Approximate values from a learned model.

Within ML-r²SCAN with HSE06 band edges, Se_P in ZnP₂ (zinc diphosphide) (space group P4₃2₁2, tetragonal) (remark: further charges may be stable) is found to have a transition level ε(+1/0) measured from the VBM of 1.61 eV.
a film of tetragonal copper cadmium germanium selenide (103) on hexagonal tungsten mononitride (0001) was studied in ML-r²SCAN+rVV10 (remark: this method failed a lab check), where its interface separation energy equals 3.06 J/m2.
NbGeSb₃Te₁₃ (space group P1̄, triclinic) was studied in ML-r2SCAN, where its plasma frequency ω_p equals 1.95 eV.
Li on Zn's site in Zn2As2O7 (space group C2/c) was studied in ML-DD-RSH-CAM (remark: further charges may be stable), where its acceptor ionization energy (0/−1) equals 2.39 eV.